Estimates for ideal, clean interfaces

- PdSe2 (001)/LaSF (001) junction: ML-predicted r2SCAN+rVV10 interface separation energy 0.56 J m⁻²
- I4/mcm CuAl2(211) on I41/amd Sn(100): ML-predicted r2SCAN+rVV10 interface separation energy 1.48 J m⁻²
- MgAg (100)/HfN (100) junction: ML-predicted r2SCAN+rVV10 interface separation energy 2.12 J m⁻²
- ZnF2 (110)/RuSb2 (110) junction: ML-predicted r2SCAN+rVV10 interface separation energy 0.5 J m⁻²
- AlN (0001)A/MgI2 (0001) junction: ML-predicted r2SCAN+rVV10 interface separation energy 0.27 J m⁻²
- Im-3m Cr(100) on P63/mmc Dy(10-10): ML-predicted r2SCAN+rVV10 interface separation energy 2.59 J m⁻²
- Ca(001) on HfC(001) (rock salt structure): ML-predicted r2SCAN+rVV10 (remark: this method has passed no lab check, and failed one on pairs that react) work of interfacial separation per unit area 1.58 J m⁻²
- P-3m1 HfTe2(0001) on Pnma Pt2Ge3(100): ML-predicted r2SCAN+rVV10 interface separation energy 0.95 J m⁻²